Machine-learning estimates, not calculations

| compound | space group | case | theory | complex binding energy for (Ba_Al–Fe_Al)′′ from Ba_Al′ + Fe_Al′ (isolated defects minus complex) [eV] |
|---|---|---|---|---|
| theta-Al2O3 | C2/m | Ba on Al's site next to Fe on Al's site | ML-estimated DFT-HSE06 | -0.25 |